Estimates, from a fitted model

Columns: ML-estimated enthalpy of formation ΔH_f [eV/at.]; ML-estimated total thermal conductivity [W/mK]
Na3RhF6 = -2.6 1.85
Fe3PS7 = -0.51 3.60
Al1.75Ga0.25O3 = -3.3 11.5
RbAgP2O6 = -2.2 1.07
PrSmO3 = -3.8 2.01
TaSeBr3 = -1.0 0.85
RhC2 = 0.32 32.4
Hg2C6 = 0.50 27.0